# Values estimated by a neural network for real and hypothetical materials (not first-principles results)

With ML-r2SCAN meta-GGA, we obtain for tetragonal AlAuMnRh (P4₁2₁2) a rigidity modulus of 56 GPa. With ML-r²SCAN+rVV10, we obtain for KZnF₃(100) (Pm-3m)/Cu₂SiS₃(010) (Cc) (remark: this method failed a lab check) a work of separation of 0.8 J/m².